Estimated by a model fitted to DFT

cubic Y2O3 (Ia-3), interstitial O beside an extra, interstitial Co atom / ML-predicted HSE06 / binding energy (positive if they attract) (between neutral defects): 4.05 eV
wurtzite GaN (P63mc), 1NN complex of the N monovacancy with the Be_i defect / ML-predicted HSE06 / binding energy, neutral complex from neutral partners: 2.69 eV
orthorhombic Si2N2O, Mg on the Si site next to a Li_i interstitial / ML-HSE06 / binding energy with pair and constituents neutral: 5.95 eV
diamond cubic Si (Fd-3m), interstitial Li next to interstitial vanadium (V, which isn't a vacancy) / estimated hybrid DFT (HSE06) / pair binding energy (Fermi energy at mid-gap, isolated defects minus complex): -0.01 eV
HfZrO4 (Pc), Ga_O-In_Zr pair, an ordered alloy / ML-predicted HSE06 / equilibrium binding energy at the conduction band's bottom: -0.02 eV
BN (F-43m), nearest-neighbour pair of a single Na interstitial and Ga occupying one B site / estimated HSE06 / binding energy with the Fermi level at the conduction band's bottom: 1.45 eV
ZnTe, I in interstitial configuration [+1], zinc-blende / ML-estimated HSE06 / migration energy: 0.99 eV
bixbyite In2O3 (Ia-3), Be on In's site next to interstitial Li / surrogate HSE06 (remark: shallow levels aren't counted) / +1/0 charge-state transition energy above the VBM: 0.73 eV
anatase TiO2, interstitial K atom as a nearest neighbour of a single F interstitial / ML-HSE06 (remark: shallow levels aren't counted) / +1/0 transition level relative to the CBM (downward): 2.64 eV
quartz (SiO2) (P3221), As_O-K_i complex / ML-estimated HSE06 / binding energy (positive if they attract) (Fermi level at mid-gap): 1.47 eV
wurtzite ZnO (P63mc), Be_Zn-Mg_Zn complex / estimated HSE06 / fixed-charge binding energy (q = +1): 0 eV
m-HfO2, C in place of one O atom paired with substitutional Mn on the Hf sublattice / ML-estimated HSE06 / binding energy (positive if they attract) (between neutral defects): 3.71 eV
baddeleyite (ZrO2), Ca at a site normally held by Zr next to the Hf-on-Zr substitution / ML-HSE06 / binding energy at E_F = the host's own trapped hole's level: 0.02 eV
Cu2O (Pn-3m), N_O substitutional defect next to a vacant Cu site / ML-estimated HSE06 / binding energy for all-neutral constituents: 1 eV
rutile SnO2, Ge on Sn's site next to interstitial Mn / surrogate HSE06 / pair binding energy at total charge 0: 0.28 eV
Pt (Fm-3m), Pd_Pt-V_Pt pair, fcc / ML-predicted r2SCAN / migration energy: 1.39 eV